Predictions of a model fitted to DFT for materials that may not exist (not calculations):

We ran ML-r2SCAN on the orthorhombic RaSi₂O₂N₂ (010) surface (Pbcn) and found that its surface energy γ is 0.91 J m-2.
When the triclinic Fe₇La₁₂ (11̄0) surface (P1̄) is calculated with ML-PBEsol, the surface energy γ is 0.80 J m-2.
We ran ML-r2SCAN on the orthorhombic Sc₂FeCu₂Rh₃B₂ (100) surface (Pbam) and found that its surface energy γ is 2.21 J m-2.
When the monoclinic La₅AlSiNiO₁₂ (010) surface (P2₁/c) is calculated with ML-r2SCAN, the surface energy γ is 1.11 J m-2.